Machine-learning estimates, not calculations

monoclinic HfO2, aluminum at a hafnium site paired with a nitrogen atom at an interstitial site by surrogate HSE06 -> binding energy (positive if they attract) (Al_Hf(-1) + N_i(+2) → Al_Hf–N_i(+1)) 1.98 eV